Learned estimates of DFT results for materials that may not exist (not calculations).

an ML model of a learned potential run on glassy Ga9Se74Si17 finished: density = 3.67 g cm⁻³
an ML model of a learned potential run on glassy Ta0.49Si0.31Ti0.1Y0.1O2.195 finished: density = 5.07 g cm⁻³
an ML model of a learned potential run on amorphous Sb35S65 finished: density = 3.90 g cm⁻³
an ML model of a learned potential run on amorphous La49Ta29Mg22 oxide finished: density = 6.09 g cm⁻³
an ML model of a learned potential run on amorphous Mg40Al39Si14Ti7 oxide finished: density = 2.86 g cm⁻³
an ML model of a learned potential run on glassy Y0.6Ta0.24Si0.16O1.82 finished: density = 5.55 g cm⁻³
an ML model of a learned potential run on amorphous Si81Al19 oxide finished: density = 2.25 g cm⁻³
an ML model of a learned potential run on glassy SiYOxNy (Si:Y = 77:23, O:N = 73:27) finished: density = 3.20 g cm⁻³
an ML model of a learned potential run on glassy Si0.61Al0.29Sc0.1O1.805 finished: density = 2.45 g cm⁻³
an ML model of a learned potential run on glassy ScTaLaOxNy (Sc:Ta:La = 51:29:20, O:N = 85:15) finished: density = 5.78 g cm⁻³
an ML model of a learned potential run on glassy Sc0.66Al0.3Zn0.04O1.48 finished: density = 3.65 g cm⁻³
an ML model of a learned potential run on glassy Ge0.76Ta0.24O2.12 finished: density = 4.15 g cm⁻³
an ML model of a learned potential run on glassy SiSrYOxNy (Si:Sr:Y = 55:32:13, O:N = 71:29) finished: density = 3.67 g cm⁻³
an ML model of a learned potential run on glassy Al0.42Si0.38Ta0.2O1.89 finished: density = 3.54 g cm⁻³
an ML model of a learned potential run on glassy SiMgOxNy (Si:Mg = 96:4, O:N = 94:6) finished: density = 2.28 g cm⁻³
an ML model of a learned potential run on amorphous Ga76Ti18Y6 oxynitride with 31% N finished: density = 4.54 g cm⁻³